Output of a DFT surrogate for possibly hypothetical materials (not simulated directly).

According to ML-HSE, FeAl(PO4)2 (space group C2) has an electronic permittivity of 2.45.
According to ML-r²SCAN, SnSi (space group P2, no. 3) has a mean electron mass of 0.256 m_e.
According to ML-r²SCAN, Ni2Mn3O8 (space group R-3m, no. 166) has an electronic permittivity by r2SCAN of 6.45.
At the ML-r2SCAN+rVV10 with HSE06 band edges level, Ho on Hg's site in CsDyHgTe3 (space group Cmcm) (remark: further charges may be stable; 4f levels left out) shows a transition level above valence band (+1/0) of 1.41 eV.
At the ML-r2SCAN+rVV10 level, PtSn(10-10) (P63/mmc) with a BeP2(110) (C2/c) overlayer (remark: this method failed a lab check) shows a work of separation of 1.29 J/m².
At the ML-r2SCAN+rVV10 with HSE06 band edges level, oxygen incorporated on the selenium sublattice in GeSe (germanium(II) selenide) (space group Pnma, no. 62) (under the most favorable growth conditions for the defect) (remark: further charges may be stable) shows a formation energy with Fermi level in mid gap of 1.00 eV.
At the ML-r²SCAN level, Ca3CdS4 (space group Cm, no. 8) shows a mean linear thermal expansion at 300 K of 5.1 ppm/K.
According to an ML model of a dielectric-dependent hybrid with spin–orbit coupling, the interface of LaGaO3 with LaAlxIn1−xO3 (x = 0.5), coherently strained to (001)-oriented BaSnO3 (remark: this method failed a lab check) has a hole barrier from the first layer into the second of 0.11 eV.
At the ML-HSE level, (O2)RuF5 (space group Immm, no. 71) shows a predicted band gap of 0.81 eV.
At the ML-r²SCAN level, Co2IrPt2 (space group R-3m) shows a shear modulus of 112 GPa.
At the ML-r²SCAN level, Zr and Pd on each other's sites in VPd6Zr (space group P4/mmm, no. 123) (charge: 0) shows an energy to exchange two nearby atoms of 1.54 eV.
According to ML-r2SCAN with HSE06 band edges, Sn on In's site in In2W3O12 (space group P213) (remark: further charges may be stable) has a transition level above valence band (+1/0) of 4.37 eV.
At the ML-r2SCAN+rVV10 with HSE06 band edges level, the ZrN(100) (Fm-3m)/RbTbSe2(11-20) (R-3m) interface, coincidence cell 2 (remark: this method failed a lab check; 4f levels left out) shows an electron barrier of 0.26 eV.
At the ML-r2SCAN+rVV10 with HSE06 band edges level, Cmc21 Gd3GaO6(110) on Pm-3m SrZrO3(110) (remark: 4f levels left out) shows a valence offset (film less substrate) of 0.08 eV.
At the ML-r2SCAN+rVV10 level, Te0.73Si0.17Al0.1O1.95 glass (remark: a learned potential made the glass) shows a formation energy of -1.56 eV/atom.
At the ML-r2SCAN+rVV10 level, AlGaN2(010) (Pmc21) [wurtzite (10-10)] with a CoAl(110) (Pm-3m) overlayer (remark: this method failed a lab check) shows a work of separation of 2.28 J/m².
At the ML-r2SCAN+rVV10 level, Al0.41Zr0.38Ga0.21O1.69 glass (remark: a learned potential made the glass) shows a density of 4.56 g/cm³.
According to ML-r²SCAN, the (11-21) surface of Na3RhAu2Sn3 (space group P-62m) has a surface energy of 0.63 J/m2.
At the ML-r2SCAN with hybrid band edges level, amorphous Si0.8Sc0.2O1.63N0.18 on InGaP2 (remark: a learned potential made the glass; this method failed a lab check) shows an electron barrier of 3.37 eV.
According to ML-r²SCAN, a dilute Ni solute in face-centered cubic gold has a heat of solution from its element of 0.54 eV.
At the ML-r2SCAN+rVV10 level, Fm-3m Rh(110) on Fm-3m Co2FeAl(100) (remark: this method failed a lab check) shows a work of separation of 5.49 J/m².
At the ML-r2SCAN+D3 level, amorphous Ga25As11Te64 (remark: a learned potential made the glass) shows a formation energy of -0.12 eV/atom.
According to ML-r2SCAN+rVV10, Zr0.64Al0.36OxNy glass (N/(N+O) = 0.49) (remark: a learned potential made the glass) has a Young's modulus of 155 GPa.
At the ML model of a learned potential level, Y0.41Ga0.36Al0.23OxNy glass (N/(N+O) = 0.06) shows a density of 4.44 g/cm³.